Estimated by a model fitted to DFT

Compound	Functional	Remark	Work of separation [J m-2]
Hf₅Si₃(0001)/Ir(111) interface	ML-r2SCAN+rVV10	-	5.2
P4/mmm FePd(101) on I-42m Cu2CdSnTe4(103)	ML-r2SCAN+rVV10	this method failed a lab check: work of separation	1.8
Ti₂GaC(0001)/TiAl₃(001) interface	ML-r2SCAN+rVV10	-	4.5
F-43m ScNiSb(110) on Pnma NaMgF3(001)	ML-r2SCAN+rVV10	-	0.7